Values estimated by a neural network for real and hypothetical materials

## tetragonal Rh4SbY5 (P4/mmm, #123)
ML-r2SCAN meta-GGA results
K_0: 97 GPa

## hexagonal As2Ba11BiSr2 (P-62m, #189)
ML-r²SCAN+rVV10 results
K_0: 13.1 GPa

## monoclinic Be15MoO16 (Cm, #8)
ML-r2SCAN meta-GGA results
K_0: 214 GPa

## La2SbO2 (I4/mmm)
ML-r2SCAN meta-GGA results
K_0: 64 GPa

## Tl3Mg4F12 (Im-3)
ML-r2SCAN meta-GGA results
K_0: 80 GPa

## orthorhombic Al5Au3Be (Imm2, #44)
ML-r2SCAN meta-GGA results
K_0: 119 GPa

## cubic AgIn8Mg7SeTe7 (F-43m, #216)
ML-r2SCAN meta-GGA results
K_0: 36.6 GPa

## monoclinic AgAsInK2Sb (C2/m, #12)
ML-r2SCAN meta-GGA results
K_0: 25.2 GPa

## monoclinic ordered K0.75Na0.25Sn2Ge3 (C2/m, #12)
ML-r2SCAN meta-GGA results
K_0: 43.4 GPa

## Li3As (Fm-3m)
ML-r²SCAN+rVV10 results
K_0: 40.2 GPa

## NdRhSe (I-43m)
ML-r2SCAN meta-GGA results
K_0: 104 GPa

## tetragonal AlB2O6W (I4/mmm, #139)
ML-r²SCAN+U results
K_0: 222 GPa